Compound; Space group; Case; Method; Ionization potential [eV]
KNaLa2Zr2O8; P4/nmm; (001) surface; ML-r2SCAN; 4.71
PtMgGd2O6; #14; (111) slab; ML-r2SCAN; 5.62
PtGeSe; P213; (111) surface; ML-r2SCAN; 5.32
GeCa2Te4; #62; (100) slab; ML-r2SCAN+rVV10; 5.44
K2Sr2P3Ir3O18; #2; (110) slab; ML-r2SCAN; 5.19
Zn2SiS4; I-42m; (101) surface; ML-r2SCAN; 6.69
ZnLaB5O10; #14; (11-1) slab; ML-r2SCAN; 6.72
Y2Zr8O19; P-4m2; (111) surface; ML-r2SCAN; 6.57